# Values estimated by a neural network

| compound | symmetry | method | remark | result |
|---|---|---|---|---|
| Fddd Ag2SO4(001) on F-43m InAs(110), fit 2 | - | ML-r²SCAN+rVV10 | this method failed a lab check | separation work 0.84 J m⁻² |
| orthorhombic BaNa6O4 | Pnna | ML-r²SCAN | without LO-TO splitting | highest-frequency Γ mode without LO–TO splitting 455 cm⁻¹ |